Estimates for ideal, clean interfaces

antiperovskite Ti₃InN(111)/fcc Ac(111) interface; ML-predicted r²SCAN+rVV10; interfacial work of separation 2.3 J/m2
P63mc ZnO(0001)B on R-3m Th3N4(0001); ML-predicted r²SCAN+rVV10; interfacial work of separation 1.89 J/m2